Learned estimates of DFT results for possibly hypothetical materials (not calculations).

[ML-DFT-r2SCAN] Er2Au3Ge3 (P-6m2, no. 187): lowest plasmon energy = 14 eV
[ML-DFT-r2SCAN] MgAl2V3Pd6Pt12 (P21, no. 4): cohesion energy = 5.4 eV atom⁻¹